# Estimates from a network trained on simulations (not first-principles results)

* Rb3AuTe2 (space group R-3c), (11-20) surface: ML-r²SCAN+rVV10 surface energy γ 0.24 J/m^2
* a-Ni-H-Sn (39 at.% H and 21 at.% Sn, balance Ni, mass density 2.020 g cm⁻³): ML-r2SCAN (remark: a learned potential made the glass) low-frequency dielectric constant 16.4
* amorphous hafnium lanthanum aluminum silicon oxide (Hf0.57La0.25Al0.14Si0.04O1.805): ML-r²SCAN+rVV10 (remark: a learned potential made the glass) formation energy per atom (E_form) -3.67 eV per atom
* monoclinic Ba2Mg2Bi2As (space group C2/m, no. 12): ML-r²SCAN+rVV10 estimated bandgap energy 0.00 eV